SiB3 in Imma, Ir on Si's site, in the growth that favours it most
functional: ML-r2SCAN with HSE06 band edges
remark: further charges may be stable
defect formation energy at mid-gap: 2.6 eV

N4Si3 in Fd-3m, interstitial H (H_i), in the growth that favours it most
functional: ML-r2SCAN with HSE06 band edges
remark: further charges may be stable
defect formation energy at mid-gap: 2.7 eV